Estimates, from a fitted model

For each compound: ML-estimated lattice thermal conductivity [W/(m K)]; ML-estimated formation enthalpy [eV/at.]; ML-estimated elastic modulus [GPa]; ML-estimated volume per atom [Å³ per atom]; ML-estimated highest optical mode frequency [cm⁻¹]
barium niobium cobalt antimonide (Ba<sub>0.6375</sub>Nb<sub>0.2125</sub>CoSb): 2.40 -0.54 90 23.1 280
FeMoP2 (P63/mmc): 21.6 -0.60 330 13.06 470
RuGe<sub>0.1</sub>Sb<sub>2</sub>Te<sub>0.9</sub>: 1.33 -0.28 100 23.9 240
Co<sub>0.95</sub>Ni<sub>0.05</sub>SbO<sub>0.8</sub>: 5.2 -0.81 170 14.77 480
TaPt<sub>8</sub> intermetallic: 3.99 -0.34 240 15.15 190
scandium selenide (Sc<sub>5</sub>Se<sub>8</sub>): 2.93 -1.89 80 23.9 280
Tb<sub>0.48</sub>Y<sub>0.52</sub>RhIn<sub>5</sub> intermetallic: 2.51 -0.51 100 22.6 210
Si<sub>4</sub>As<sub>3</sub> (R-3m, #166): 13.9 -0.12 100 21.1 470
La2MnNi9: 5.4 -0.26 150 14.58 290
HoMg<sub>2</sub>Ga<sub>2</sub> intermetallic: 4.25 -0.44 100 21.0 280
Ge<sub>4</sub>Ti<sub>5</sub>Pd<sub>4</sub>: 5.9 -0.72 190 15.54 300
calcium europium osmium antimonide (Ca<sub>0.931</sub>Eu<sub>0.049</sub>Os<sub>4</sub>Sb<sub>12.08</sub>) (Im-3, #204): 1.66 -0.21 130 23.7 230
CoGe<sub>3</sub>P<sub>3</sub>: 10.7 -0.25 170 16.84 400
Mg<sub>6</sub>PtRu intermetallic: 2.32 -0.33 80 18.79 330
YCd<sub>2</sub>Bi<sub>2</sub> intermetallic: 1.72 -0.40 56 28.9 150
Ca<sub>0.303</sub>Ge<sub>0.707</sub>Te: 0.91 -0.58 54 28.4 190
cobalt nickel antimonide (Co<sub>0.71</sub>Ni<sub>0.29</sub>Sb<sub>3</sub>): 4.86 -0.14 140 22.9 260
CeSi<sub>0.3</sub>Sn<sub>2.7</sub>: 1.79 -0.58 80 25.8 210
Sn2SSe: 0.93 -0.49 49 25.4 250
Ge<sub>0.07</sub>Pd<sub>0.93</sub>S: 5.7 -0.39 78 17.23 410
Er<sub>2</sub>Mg intermetallic: 3.72 -0.09 59 28.0 180
strontium europium arsenide (Sr<sub>2</sub>Eu<sub>3</sub>As<sub>4</sub>): 1.32 -1.39 68 29.8 180
barium aluminum antimonide (Ba<sub>5</sub>Al<sub>2</sub>Sb<sub>6</sub>): 0.79 -1.00 48 36.6 260
Tm<sub>26</sub>Fe<sub>8</sub>Al<sub>9</sub> intermetallic: 2.91 -0.30 90 23.1 250